# Machine-learning estimates (not calculations)

Mg2YbTaO6 (space group P21/c) / ML-DFT-r2SCAN / valence-band hole effective mass 9 m0
NbAcO4 (space group Cmc21) / ML-DFT-r2SCAN / valence-band hole effective mass 3.1 m0
InAcO3 (space group I4/mcm) / ML-DFT-r2SCAN / valence-band hole effective mass 1.1 m0
Y6Ca2BaO12 (space group P-6) / ML-DFT-r2SCAN / valence-band hole effective mass 6 m0
Ag2MgThS4 (space group I-4) / ML-DFT-r2SCAN / valence-band hole effective mass 1.6 m0
LiGaI4O12 (space group P-1) / ML-r2SCAN+rVV10 / valence-band hole effective mass 5 m0
Nb2Mn2Mg2O9 (space group P-3c1) / ML-r2SCAN+U / valence-band hole effective mass 7 m0
NaSbS2 (space group R-3m) / ML-DFT-r2SCAN / valence-band hole effective mass 0.8 m0
CsCuLaS3 (space group P21/c) / ML-r2SCAN+rVV10 / valence-band hole effective mass 3.0 m0
Mg2CaBr6 (space group C2/m) / ML-r2SCAN+rVV10 / valence-band hole effective mass 1.6 m0
W2KFr3O8 (space group P-3m1) / ML-DFT-r2SCAN / valence-band hole effective mass 9 m0
H38C28BrClO8 (space group P1) / ML-r2SCAN+rVV10 / valence-band hole effective mass 19 m0
CuC4N10H10Br2 (space group P-1) / ML-r2SCAN+rVV10 / valence-band hole effective mass 10 m0
Cr2Te4O11 (space group Cmc21) / ML-DFT-r2SCAN / valence-band hole effective mass 13 m0
Ac2LaCs3Te6 (space group C2/m) / ML-r2SCAN+rVV10 / valence-band hole effective mass 0.9 m0
KYHP3O10 (space group P-1) / ML-DFT-r2SCAN / valence-band hole effective mass 14 m0
SrSnO6S (space group P-1) / ML-DFT-r2SCAN / valence-band hole effective mass 7 m0
Rb2NaNiF6 (space group I4/mmm) / ML-r2SCAN+U / valence-band hole effective mass 6 m0
WLa2O6 (space group P42/mnm) / ML-DFT-r2SCAN / valence-band hole effective mass 2.7 m0
SbPO4 (space group Cmcm) / ML-DFT-r2SCAN / valence-band hole effective mass 1.2 m0
AgFeS2O8 (space group C2/m) / ML-r2SCAN+U / valence-band hole effective mass 6 m0
MnAgLiI4 (space group I-4) / ML-r2SCAN+U+rVV10 / valence-band hole effective mass 2.1 m0
LaCaSe3 (space group P21/c) / ML-r2SCAN+rVV10 / valence-band hole effective mass 1.1 m0
Bi2NaSbO6 (space group Pa-3) / ML-r2SCAN+U / valence-band hole effective mass 7 m0